Crystal & Space group & Case & Theory & Predicted E_gap at the surface [eV] \\
\hline
BaNiF4 (barium nickel tetrafluoride) & I4_1/a & (1 1 2) face & ML-r2SCAN+U & 3.99 \\